Machine-learning estimates, not calculations

## bixbyite O3Y2, diffusion of the I_O-V_O complex, q = +3
ML-predicted DFT-r2SCAN results
migration barrier: 2.27 eV

## wurtzite BeO, lanthanum hopping between interstitial positions, q = +3
ML-predicted DFT-HSE06 results
migration barrier: 2.52 eV

## 3C-CSi, tungsten hopping between interstitial positions, q = +6
ML-estimated DFT-r2SCAN results
migration barrier: 3.69 eV

## orthorhombic F3Y, germanium hopping between interstitial positions, q = 0
surrogate DFT-HSE06 results
migration barrier: 0.64 eV

## rhombohedral FOY, diffusion of the La_Y-V_Y complex, q = -3
estimated DFT-r2SCAN results
migration barrier: 3.08 eV

## rutile GeO2, palladium hopping between interstitial positions, q = +4
ML-estimated DFT-r2SCAN results
migration barrier: 2.01 eV

## rock-salt NTi, diffusion of the Bi_Ti-V_Ti complex
ML-predicted DFT-r2SCAN results
migration barrier: 4.11 eV

## bixbyite O3Sc2, cadmium hopping between interstitial positions, q = +2
estimated DFT-r2SCAN results
migration barrier: 1.34 eV

## diamond-cubic Si, diffusion of the Re_Si-V_Si complex, q = 0
surrogate DFT-r2SCAN results
migration barrier: 1.89 eV

## ZrO2 [P21/c], Cd migration by the vacancy mechanism, monoclinic, on Zr's site, paired with a vacancy of Zr, charge -6
surrogate DFT-HSE06 results
migration barrier: 2.21 eV

## tetragonal OSn, cobalt hopping between interstitial positions, q = +2
estimated DFT-r2SCAN results
migration barrier: 0.56 eV

## AlN [P63mc], Li migration by the vacancy mechanism, wurtzite, on Al's site, paired with a vacancy of Al, charge -5
surrogate DFT-r2SCAN results
migration barrier: 2.15 eV

## wurtzite OZn, diffusion of the Zr_Zn-V_Zn complex, q = 0
surrogate DFT-r2SCAN results
migration barrier: 1.62 eV

## zinc-blende InP, palladium hopping between interstitial positions, q = +1
ML-DFT-r2SCAN results
migration barrier: 0.53 eV

## bulk 2H-S2W, zirconium hopping between interstitial positions, q = +4
ML-estimated DFT-HSE06 results
migration barrier: 1.46 eV

## rock-salt CTa, diffusion of the Ge_Ta-V_Ta complex
ML-predicted DFT-r2SCAN results
migration barrier: 4.61 eV

## rutile O2Ti, phosphorus hopping between interstitial positions, q = -1
ML-predicted DFT-HSE06 results
migration barrier: 1.26 eV

## HfO2 [Pca21], Pd migration by the interstitial mechanism, polar orthorhombic, charge +1
ML-DFT-HSE06 results
migration barrier: 1.78 eV

## rhombohedral LiO3Ta, indium hopping between interstitial positions, q = +1
ML-DFT-HSE06 results
migration barrier: 1 eV

## ordered ferroelectric HfO4Zr, iron hopping between interstitial positions, q = +3
surrogate DFT-r2SCAN results
migration barrier: 2.4 eV

## rutile O2Sn, diffusion of the Ge_Sn-V_Sn complex, q = -4
ML-DFT-HSE06 results
migration barrier: 2.3 eV

## zinc-blende GaSb, diffusion of the Mo_Ga-V_Ga complex, q = +1
ML-estimated DFT-r2SCAN results
migration barrier: 1.76 eV

## rock-salt MgO, diffusion of the Ti_Mg-V_Mg complex, q = -1
surrogate DFT-r2SCAN results
migration barrier: 2.76 eV

## wurtzite GaN, iodine hopping between interstitial positions, q = +1
estimated DFT-r2SCAN results
migration barrier: 1.13 eV